Approximate values from a learned model (not calculations):

| Crystal | Method | Remark | Electron Schottky barrier [eV] |
|---|---|---|---|
| CuAl contact to InAlAs2(110) | ML-r²SCAN with HSE06 band edges | this method failed a lab check | 0.5 |
| ScPd3 on AlGaN2(000-1) | ML-r²SCAN with HSE06 band edges | this method failed a lab check | 1.4 |
| V3Si on ZnO(10-10) | ML-r²SCAN with HSE06 band edges | this method failed a lab check | -0.1 |
| MoAl5 contact to aluminum arsenide (110) | ML-r²SCAN with HSE06 band edges | this method failed a lab check | 0.8 |
| Re2P contact to AlGaN2(10-10) | ML-r²SCAN with HSE06 band edges | this method failed a lab check | 1.5 |
| Mo5Si3 on InAlP2(001) | ML-r²SCAN with HSE06 band edges | this method failed a lab check | 1.1 |
| Nb2Se3 contact to aluminum nitride (000-1) | ML-r²SCAN with HSE06 band edges | this method failed a lab check | 3.2 |
| Hf2Pd contact to cadmium sulfide (0001) | ML-r²SCAN with HSE06 band edges | this method failed a lab check | -0.3 |
| scandium monogermanide contact to aluminum nitride (000-1) | ML-r²SCAN with HSE06 band edges | this method failed a lab check | 2.3 |
| Ca2In contact to silicon(110), with Ga segregated at the interface | ML-r²SCAN with HSE06 band edges | this method failed a lab check | 0.6 |
| hafnium digermanide contact to silicon(110), with Au segregated at the interface | ML-r²SCAN with HSE06 band edges | this method failed a lab check | 0.5 |
| Mo8P5 contact to cadmium sulfide (0001) | ML-r²SCAN with HSE06 band edges | this method failed a lab check | 0.1 |
| hafnium nitride contact to silicon(111) | ML-r²SCAN with HSE06 band edges | this method failed a lab check | 0.5 |
| TiZn3 contact to germanium(111) | ML-r²SCAN with HSE06 band edges | this method failed a lab check | 0.5 |
| Pd5In3 contact to aluminum nitride (10-10) | ML-r²SCAN with HSE06 band edges | this method failed a lab check | 3.2 |
| AuSb2 on SiGe(001) | ML-r²SCAN with HSE06 band edges | this method failed a lab check | 0.7 |
| Zr2Ga contact to N-terminated diamond(001) | ML-r²SCAN with HSE06 band edges | this method failed a lab check | 3.5 |
| Pd3Sn contact to silicon(110) | ML-r²SCAN with HSE06 band edges | this method failed a lab check | 0.6 |
| LaPt2 contact to AlGaN2(0001) | ML-r²SCAN with HSE06 band edges | this method failed a lab check | 1.6 |
| AuZn on AlSb(001) | ML-r²SCAN with HSE06 band edges | this method failed a lab check | 1.1 |
| YAu contact to 3C-SiC(110) | ML-r²SCAN with HSE06 band edges | this method failed a lab check | 0.7 |
| diruthenium phosphide contact to silicon(110), with Ba segregated at the interface | ML-r²SCAN with HSE06 band edges | this method failed a lab check | 0.4 |
| strontium contact to N-terminated diamond(001) | ML-r²SCAN with HSE06 band edges | this method failed a lab check | 3.3 |
| WNi4 contact to AlGaAs2(001) | ML-r²SCAN with HSE06 band edges | this method failed a lab check | 1.0 |
| niobium monoxide contact to Ga2AsP(001) | ML-r²SCAN with HSE06 band edges | this method failed a lab check | 1.1 |
| tin triphosphide contact to silicon(111) | ML-r²SCAN with HSE06 band edges | this method failed a lab check | 0.3 |
| ScCu2Ga contact to aluminum nitride (10-10) | ML-r²SCAN with HSE06 band edges | this method failed a lab check | 2.4 |
| AuCu3 contact to gallium arsenide (001) | ML-r²SCAN with HSE06 band edges | this method failed a lab check | 0.7 |
| YRh contact to 3C-SiC(110) | ML-r²SCAN with HSE06 band edges | this method failed a lab check | 0.6 |
| titanium diboride contact to silicon(110) | ML-r²SCAN with HSE06 band edges | this method failed a lab check | 0.5 |
| platinum monobismuthide contact to silicon(001), with Pd segregated at the interface | ML-r²SCAN with HSE06 band edges | this method failed a lab check | 0.7 |
| Ca5Si3 contact to aluminum antimonide (001) | ML-r²SCAN with HSE06 band edges | this method failed a lab check | 0.8 |